Estimates, from a fitted model

# ML-estimated band gap [electron-volts]; ML-estimated volume per atom [Å³/atom]
Si3B4O12 (I-43d) 8.29, 12.03
GaP0.34Sb0.66 (F-43m) 1.07, 25.3
NaZnO2 3.10, 12.33
ErH6Rb3 4.14, 20.4
Ba2ZnCoO6 1.24, 13.56
Ca2InSbPtSe6 1.28, 25.3
SrMnP (Pnma) 0.55, 21.9
Tl2InAgBr6 2.58, 31.5
K4ZnP2S8 3.49, 25.7
LuAgSe2 (P21) 1.77, 24.0
Lu0.57Pr0.43VO4 3.44, 13.74
Cu0.3Zn0.7Br2 2.88, 28.5
Sb2TeO6 (P-1) 3.35, 14.06
Yb0.02Nd0.98InO3 4.24, 13.66
La2MnPtO6 1.35, 12.71
KTa3Te1.99Se0.01O12 4.00, 14.88
Al1.85Sc0.15O3 7.72, 8.99
Na5In2AgCl12 3.61, 25.4
SrAlSnH 0.54, 22.6
La2ScPO7 5.71, 13.42
In3AgO5 2.58, 13.49
Sr9As4Se14.85S0.15 1.89, 28.9
Fe2PrP3S12 1.79, 22.0
TKP (K3PO4) 6.10, 16.42
HZnN (Fm-3m) 2.94, 11.20
BeBr1.96Cl0.04 6.60, 27.1
Ta0.995Nd0.005PO4 3.71, 13.01
Li3Ni2PN4 1.82, 9.94
Cu2ZnSn0.08Ge0.92S4 (I-4) 2.07, 18.84
CdScSi2Se6 1.73, 24.7
ScAlSe3 2.07, 24.9
Ba3Nb2CuO9 (P-3m1) 2.54, 13.64